{"formula": "YbSi2 (10-11)/V3B2 (100)", "xc": "ML-r2SCAN+rVV10", "contact potential difference V_CPD [eV]": 0.42}
{"formula": "Ni2B (101)/Hf2Si (001), lattice match 2", "xc": "ML-r2SCAN+rVV10", "contact potential difference V_CPD [eV]": 0.66}
{"formula": "PtSe2 (0001)/ZrTe5 (010)", "xc": "ML-r2SCAN+rVV10", "contact potential difference V_CPD [eV]": 0.42}
{"formula": "ZrN (100)/CrB4 (101)", "xc": "ML-r2SCAN+rVV10", "contact potential difference V_CPD [eV]": -3.19}
{"formula": "TiIr3 (110)/ScNi2 (110)", "xc": "ML-r2SCAN+rVV10", "contact potential difference V_CPD [eV]": 0.52}
{"formula": "V2AlC (0001)/δ-NbN (100)", "xc": "ML-r2SCAN+rVV10", "contact potential difference V_CPD [eV]": 1.81}
{"formula": "P6/mmm LaZn5(0001) on P42/mnm IrO2(110)", "xc": "ML-r2SCAN+rVV10", "contact potential difference V_CPD [eV]": -2.03}
{"formula": "BaAg5 (11-21)/Tl (10-11)", "xc": "ML-r2SCAN+rVV10", "contact potential difference V_CPD [eV]": -0.18}